## HfTaW3Ir (R3m)
ML-DFT (PBEsol) results
formation enthalpy: -0.22 eV/atom